ML-DD-RSH-CAM with spin-orbit coupling gives Na₃GeTe₂Se in P4̄, no. 81 an estimated band gap of 2.47 eV.

ML-r2SCAN gives the (001) face of intermetallic Y₅Sc₅Sn₆ in Amm2, no. 38 an E_vac − EF of 3.04 eV.

ML-r2SCAN+rVV10 gives the (001) face of lanthanum cobalt nitride (La₂CoN₂) in I4/mmm, no. 139 an E_vac − EF of 2.07 eV.

ML-r2SCAN+rVV10 gives ML GaS in contact with WSi₂(110) an unrelaxed separation energy per unit area of 0.63 J/m^2.

ML-r2SCAN gives amorphous Si72Y24Sr4 oxide (remark: a learned potential made the glass) an energy of formation of -3.14 eV per atom.

ML-r2SCAN predicts that TaRu/In₂AsP(001) has an interfacial energy per unit area (γ_int) of 0.36 J/m^2.

ML-r2SCAN gives RbGeH₃ in R3m, no. 160 an ε(0) of 6.9.

ML-r2SCAN gives Rb4AgGeO3(NH)(NH2) in C2/c a formation enthalpy of -0.98 eV per atom.

ML-r2SCAN+rVV10 gives the (112̄0) face of aluminum indium nitride (AlIn₇N₈) in P3m1, no. 156 a surface energy of 1.68 J/m^2.

an ML model of a learned potential gives non-crystalline Ge₁₆Si₁₀As₂₇S₄₇ a ρ of 2.97 g/cm³.

ML-r2SCAN+rVV10 predicts that the (102) face of silver magnesium aluminum selenide (AgMg₂AlSe₄) in I4̄2m, no. 121 has a valence band maximum below the vacuum level of 5.88 eV.

ML-r2SCAN+rVV10 predicts that the (301̄) face of Cu₂Ga₂TeSe₃ in C2, no. 5 has a surface energy of 0.56 J/m^2.